These notes report only estimates from a machine-learned model of what the named methods would give, not calculations or measurements. Some random noise has been added.

ML-predicted hybrid DFT (HSE06) E_bind for neutral defects (positive means attraction) for the antimony–arsenic complex (Sb_In–As_P) in zinc-blende InP (F4̄3m): 0.4 eV.
The interface segregation energy (referenced to the dopant inside the semiconductor, negative if the best interface site attracts it) that ML-predicted DFT (r2SCAN) assigns to the ruthenium dioxide/SiGe(110) interface with the Be_Si substitutional defect (remark: an idealized interface) is -2.3 eV.
The ML-predicted hybrid DFT (HSE06) number for the complex binding energy (sum of the two neutral formation energies minus that of the neutral pair) of one molybdenum atom adsorbed on the sheet adjacent to the Al_Mo substitutional defect in ML molybdenum disulfide is 2.65 eV.
What does ML-predicted DFT (r2SCAN) give for the interface segregation energy of the erbium (hcp)/silicon(111) heterointerface hosting sulfur occupying one Si site (remark: an idealized interface)? -2.02 eV.
System: the sodium–strontium complex (Na_Ge–Sr_Ge) in zinc-blende Si0.5Ge0.5 (F-43m, compositionally ordered alloy); functional: ML-predicted hybrid DFT (HSE06); binding energy of the complex (neutral pair from neutral constituents, positive = bound): 2.9 eV.
We report the ML-predicted hybrid DFT (HSE06) binding energy of the complex (neutral pair from neutral constituents, energy released on pairing) for a Ca–Mo defect pair (CaTi–MoTi) in rutile TiO2 (P42/mnm, tetragonal) as 1.9 eV.
When the complex formed by boron at an interstitial site and tantalum at an interstitial site (B_i–Ta_i) in 3C-GaP is treated with ML-predicted hybrid DFT (HSE06), the binding energy E_b (positive means attraction) for neutral pair from neutral constituents is 2.1 eV.
For the E_b for neutral defects (> 0 is attractive) of an interstitial Ni atom adjacent to a substitutional C impurity at the Si site in zinc-blende Si0.5Ge0.5 (F-43m, No. 216, ordered alloy structure), ML-predicted hybrid DFT (HSE06) yields about 0.46 eV.
